{"compound": "Rh2Al9", "space_group": "Pc, No. 7", "method": "ML-PBEsol", "room-temperature resistivity [μΩ·cm]": 38.4}
{"compound": "Ta3TeMo3CO", "space_group": "I4/mmm", "method": "ML-r2SCAN", "room-temperature resistivity [μΩ·cm]": 30.9}
{"compound": "Zr2HfGa", "space_group": "Fm-3m", "method": "ML-r2SCAN", "room-temperature resistivity [μΩ·cm]": 60}
{"compound": "Ti2Nb12Si3Sb14", "space_group": "Fmm2, No. 42", "method": "ML-PBEsol", "room-temperature resistivity [μΩ·cm]": 56}
{"compound": "CaCuGe", "space_group": "P-3m1, No. 164", "method": "ML-r2SCAN", "room-temperature resistivity [μΩ·cm]": 23.2}
{"compound": "Hf11Ti2In8Cu3", "space_group": "P4/mmm", "method": "ML-r2SCAN", "room-temperature resistivity [μΩ·cm]": 48}
{"compound": "HfGa3Co3Pt", "space_group": "P4/mmm, No. 123", "method": "ML-r2SCAN", "room-temperature resistivity [μΩ·cm]": 16.1}
{"compound": "ScTcC2", "space_group": "P6_3/mmc, No. 194", "method": "ML-PBEsol", "room-temperature resistivity [μΩ·cm]": 61}
{"compound": "Nb9Al4W4C6", "space_group": "R-3m", "method": "ML-r2SCAN", "room-temperature resistivity [μΩ·cm]": 39.4}
{"compound": "RuFeTl2", "space_group": "Amm2, No. 38", "method": "ML-PBEsol", "room-temperature resistivity [μΩ·cm]": 64}
{"compound": "DyMn2Zn3", "space_group": "P4/mmm, No. 123", "method": "ML-r2SCAN", "room-temperature resistivity [μΩ·cm]": 44.2}
{"compound": "CaSn", "space_group": "P4/mmm, No. 123", "method": "ML-PBEsol with spin–orbit coupling", "room-temperature resistivity [μΩ·cm]": 21.4}